Estimated by a model fitted to DFT

[estimated DFT-HSE06] monoclinic HfO2 (space group P21/c), Na on Hf's site next to interstitial N (remark: shallow levels aren't counted): trap level E_t − E_v (2−/4−) = 3.6 eV
[surrogate DFT-HSE06] 4H-carborundum (space group No. 186), vacant C site adjacent to a Te substitutional on C (Va_C–Te_C) (remark: shallow levels aren't counted): trap depth E_c − E_t (+/0) = 1.25 eV
[estimated DFT-HSE06] rhombohedral LaAlO3 (space group R-3c), Be on La's site next to Li on La's site (remark: shallow levels aren't counted): trap depth E_c − E_t (+/0) = 4.62 eV
[ML-DFT-HSE06] theta-aluminum(III) oxide, Mo substitutional on Al adjacent to an In substitutional on Al (Mo_Al–In_Al): association energy (positive means attraction) for In_Al^0 + Mo_Al^- ⇌ (In_Al-Mo_Al)^- = 0.18 eV
[surrogate DFT-r2SCAN] zincblende indium monophosphide, interstitial Cl diffusion, q=+3: migration barrier = 1.61 eV
[ML-estimated DFT-HSE06] antiferrodistortive strontium titanium trioxide, Ti self-interstitial adjacent to an In substitutional on Sr (Ti_i–In_Sr) (remark: shallow levels aren't counted): trap level E_t − E_v (3+/2+) = 3.17 eV
[ML-predicted DFT-HSE06] zincblende cadmium(II) telluride, interstitial F diffusion, q=-1: migration barrier = 0.94 eV
[ML-DFT-HSE06] hafnium zirconate (HfZrO4) (space group No. 7), interstitial Cr atom adjacent to a Ca substitutional on Hf (Cr_i–Ca_Hf), an ordered alloy: association energy (positive means attraction) for Fermi energy at the conduction band edge = -0.27 eV
[surrogate DFT-HSE06] monoclinic zirconium(IV) oxide, interstitial Mn diffusion, q=+1: migration barrier = 2.91 eV
[surrogate DFT-r2SCAN] rhombohedral lithium metatantalate, interstitial Fe diffusion, q=+2: migration barrier = 1.57 eV
[surrogate DFT-HSE06] ceria (ceric oxide) (space group No. 225), O self-interstitial adjacent to an Al substitutional on Ce (O_i–Al_Ce) (remark: shallow levels aren't counted): trap level E_t − E_v (2+/+) = 0.73 eV
[ML-DFT-r2SCAN] ZnO (space group P63mc), Re migration by the vacancy mechanism, wurtzite, on Zn's site, paired with a vacancy of Zn, charge -2: migration barrier = 1.67 eV
[ML-predicted DFT-HSE06] diamond cubic elemental silicon, interstitial Co atom adjacent to a substitutional As dopant (Co_i–As_Si): association energy (positive means attraction) for As_Si^+ + Co_i^+ ⇌ (As_Si-Co_i)^2+ = -0.51 eV
[ML-predicted DFT-HSE06] beta-gallium sesquioxide, N substitutional on O adjacent to a B substitutional on Ga (N_O–B_Ga) (remark: shallow levels aren't counted): trap depth E_c − E_t (2+/+) = 2.67 eV
[surrogate DFT-HSE06] rutile (titanium(IV) oxide), Si substitutional on Ti adjacent to a Ga substitutional on Ti (Si_Ti–Ga_Ti) (remark: shallow levels aren't counted): trap depth E_c − E_t (+/0) = 2.95 eV
[surrogate DFT-HSE06] zircon-type hafnium(IV) silicate, Ga substitutional on O adjacent to an As substitutional on Hf (Ga_O–As_Hf): association energy (positive means attraction) for neutral pair from neutral constituents = 3.2 eV
[estimated DFT-HSE06] indium gallium zinc oxide (InGaZnO4) (space group No. 10), F substitutional on O adjacent to a Be substitutional on In (F_O–Be_In), an ordered alloy: association energy (positive means attraction) for Fermi energy at the valence band edge = 0.15 eV
[ML-predicted DFT-HSE06] bixbyite diindium trioxide (space group No. 206), Ti substitutional on In adjacent to a P substitutional on O (Ti_In–P_O): association energy (positive means attraction) for neutral pair from neutral constituents = 1.24 eV
[ML-predicted DFT-HSE06] bixbyite yttrium sesquioxide, Ti substitutional on Y adjacent to an Ag substitutional on Y (Ti_Y–Ag_Y): association energy (positive means attraction) for Ag_Y^2- + Ti_Y^- ⇌ (Ag_Y-Ti_Y)^3- = -0.18 eV
[ML-estimated DFT-r2SCAN] zincblende gallium monophosphide, interstitial Bi diffusion, q=+2: migration barrier = 1.37 eV
[ML-DFT-HSE06] 2H-tungsten(IV) sulfide, Sc substitutional on W adjacent to a F substitutional on S (Sc_W–F_S) (remark: shallow levels aren't counted): trap level E_t − E_v (−/2−) = 1.5 eV
[surrogate DFT-r2SCAN] zircon-type ZrSiO4, interstitial I diffusion, q=+1: migration barrier = 0.28 eV
[ML-DFT-HSE06] diamond-cubic germanium, substitutional Pt dopant adjacent to a substitutional Ga dopant (Pt_Ge–Ga_Ge): association energy (positive means attraction) for Ga_Ge^- + Pt_Ge^+ ⇌ (Ga_Ge-Pt_Ge)^0 = 0.51 eV
[ML-estimated DFT-HSE06] wurtzite gallium mononitride (space group No. 186), F substitutional on N adjacent to a Cu substitutional on Ga (F_N–Cu_Ga): association energy (positive means attraction) for Cu_Ga^2- + F_N^2+ ⇌ (Cu_Ga-F_N)^0 = 2.79 eV